A fitted model's guesses for known or invented materials (not first-principles results)

- ZrSi2N4 (Cc, #9), (010) slab, from the bulk band edges: ML-DFT-HSE06 E_vac − E_VBM 5.90 eV
- NaMgP (P4/nmm, #129), (001) slab, from the bulk band edges: ML-DFT-HSE06 E_vac − E_VBM 3.21 eV
- LiYTa2O7 (C2, #5), (001) slab, from the bulk band edges: ML-DFT-r2SCAN E_vac − E_VBM 7.60 eV
- HfGe15Te8Se8 (P1, #1), (001) slab, from the bulk band edges: ML-DFT-r2SCAN E_vac − E_VBM 4.60 eV
- MgMnV2O6 (Cm, #8), (010) slab, from the bulk band edges: ML-r2SCAN+U E_vac − E_VBM 5.29 eV
- Zn2Ti3O8 (P-1, #2), (011) slab, from the bulk band edges: ML-DFT-r2SCAN E_vac − E_VBM 7.52 eV
- C3H4N2O2 (C2/c), (51-1) surface, from the bulk band edges: ML-DFT-HSE06 E_vac − E_VBM 7.09 eV
- In2SeS2 (I41md, #109), (110) slab, from the bulk band edges: ML-DFT-HSE06 E_vac − E_VBM 6.46 eV
- SiO2 (Pbam), (010) surface, from the bulk band edges: ML-r2SCAN+rVV10 E_vac − E_VBM 9.70 eV
- Mg2V2CuWO11 (P2221, #17), (021) slab, from the bulk band edges: ML-DFT-HSE06 E_vac − E_VBM 8.90 eV
- Hg2YbTaO6 (P21/c), (010) surface, from the bulk band edges: ML-DFT-r2SCAN E_vac − E_VBM 6.41 eV
- ScGeO3 (P-31m, #162), (10-11) slab, from the bulk band edges: ML-DFT-HSE06 E_vac − E_VBM 6.69 eV